# Properties predicted by machine learning for real and hypothetical materials (not calculations)

## 1L ZrNCl/Zn(10-10)
ML-r2SCAN+rVV10 results
ideal work of separation (unrelaxed): 0.29 J/m^2

## Ni(111) bonded to AlN(10−10) (wurtzite type)
ML-r2SCAN+rVV10 with HSE06 band edges results
electron Schottky barrier: 3.22 eV